This document contains no calculations or measurements, only machine-learned estimates of what each named method would give. Some random noise has been added.

According to ML-estimated HSE06, the complex binding energy (neutral defects, positive if bound) for C incorporated on the S sublattice complexed with vanadium incorporated on the Zn sublattice in cubic zinc sulfide equals 5.0 eV.
In this work, the interface segregation energy (referenced to the dopant inside the semiconductor, negative if the best interface site attracts it) for one boron atom in place of a host Si atom at the interface between ErSi (CrB type) and SiGe (100) (remark: an idealized interface) at the ML-estimated r2SCAN level is -0.8 eV.
The ML-estimated r2SCAN+rVV10 data give the relaxed separation work (lower of the values for leaving the impurity on the film or on the substrate) for the Cu (001)/CrB-structured TaB (111) stack with hydrogen at 4.3 atoms per nm² between the layers (remark: this method has passed no lab check, and failed one on pairs that react) as 3.03 J/m².
For a system consisting of α-MoB-structured WB (112) coated with NiAl (110), with 1/4 ML of titanium at the boundary (remark: not checked against measurements), the ML-estimated r2SCAN relaxed interfacial work of separation is 1.9 J/m².
The short answer is that the ML-estimated r2SCAN+rVV10 relaxed film-substrate work of separation for the Re (0001)/rock salt-structured MgO (110) stack with 9.2e14 atoms/cm² of sulfur between the layers (remark: this method failed a lab check: a work of adhesion's change between two substrates) is about 0.9 J/m².
For an interstitial ruthenium atom complexed with a strontium substitutional on germanium in zinc blende SiGe (ordered alloy phase), ML-estimated HSE06 gives the binding energy (positive if they attract) (between neutral defects) as 2.6 eV.
